Properties predicted by machine learning (not first-principles results):

compound & symmetry & system & theory & result \\
\hline
K16PbSi7Se8S16 & Cm & - & ML-r²SCAN+rVV10 shifted to the HSE06 gap & static index of refraction (electronic only) 2.05 \\
InIr3B2 & P6/mmm & - & ML-DFT (r2SCAN) & absorptive part of the interband relative permittivity at 0.75 eV 26.4 \\
CsTi4O3N2H4Br & P-1 & - & ML-DFT (r2SCAN) & F_vib(1000 K) -139 meV per atom \\
cubic Ti2C(111)/cubic Ge(110) junction & - & - & ML-r²SCAN+rVV10 & minimum interfacial distance 2.44 Å \\
Rb3Na3Mg2Sc4Se11 & P-1 & at 300 K & ML-r²SCAN+rVV10 & median free path ℓ of the phonons that carry heat 13.8 nm \\
YPt2CuC2 & P-3m1 & - & ML-DFT (r2SCAN) & absorptive part of the interband relative permittivity at 0.5 eV 34.0 \\
Li2NiF6 & P42/mnm & - & ML-DFT (r2SCAN) & F_vib(100 K) 62.7 meV per atom \\
MgHfTeO6 & P-31c & at 300 K & ML-DFT (r2SCAN) & isochoric heat capacity Cv 2.56 MJ/(m³ K) \\
NaMn3Ru4O12 & I-4m2 & neutral O vacancy & ML-DFT (r2SCAN) & vacancy-induced Δμ_tot 0.011 μ_B \\
RbAgPbBr6 & P-31c & - & ML-r²SCAN+rVV10 shifted to the HSE06 gap & static index of refraction (electronic only) 2.20 \\
Sm2PS & Pmmn & - & ML-DFT (r2SCAN) & absorptive part of the interband relative permittivity at 1.25 eV 0.72 \\
Y3ScPd12 & Pmmm & - & ML-DFT (r2SCAN) & elastic constant C11 199 GPa \\
ytterbium dirhodium disilicide (YbRh2Si2) & I4/mmm & - & ML-DFT (r2SCAN) & density of states at the Fermi level 0.66 per eV per atom \\
Rb6Ni6TeSe4S8 & P21/c & - & ML-DFT (r2SCAN) & atomisation energy per atom 3.51 eV per atom \\
Rb4Sr5Al4F26 & P21/c & - & ML-hybrid DFT (HSE06) & estimated spin-orbit-corrected direct band-gap energy 8.89 eV \\
Cs6OCl4 & R-3c & - & ML-r²SCAN+rVV10 & hole effective mass along the c axis 21.6 mₑ \\